Surrogate-model predictions

The (C$_\text{Ge}$ + Pt$_\text{Ge}$) complex in diamond-cubic Ge was studied in ML-HSE06, where its binding energy (positive if they attract) (C_Ge(0) + Pt_Ge(-1) → C_Ge–Pt_Ge(-1)) equals 0.38 eV. The (F$_\text{As}$ + P$_\text{As}$) complex in zinc blende GaAs (space group #216) was studied in estimated HSE06, where its binding energy (positive if they attract) (F_As(0) + P_As(0) → F_As–P_As(0)) equals 0.34 eV. Within ML-estimated HSE06, Fe on Si's site next to Sn on Si's site in alpha-quartz SiO2 (space group P3221) is found to have a binding energy (positive if they attract) (Fe_Si(0) + Sn_Si(0) → Fe_Si–Sn_Si(0)) of 0.18 eV. Within ML-estimated HSE06, In on Zr's site next to Sc on Zr's site in monoclinic ZrO2 (space group P21/c) is found to have a binding energy (positive if they attract) (In_Zr(0) + Sc_Zr(0) → In_Zr–Sc_Zr(0)) of 1.02 eV.